Machine-learning estimates, not calculations

## m-hafnia, chromium in an interstitial position next to a tantalum dopant on a hafnium site
estimated HSE06 hybrid DFT results
binding energy (positive if they attract) (Ta_Hf(0) + Cr_i(0) → Ta_Hf–Cr_i(0)): 0.56 eV

## 4H-SiC (P63mc), S on Si's site next to interstitial Na
surrogate HSE06 hybrid DFT results
binding energy (positive if they attract) (S_Si(+2) + Na_i(+1) → S_Si–Na_i(+3)): -0.97 eV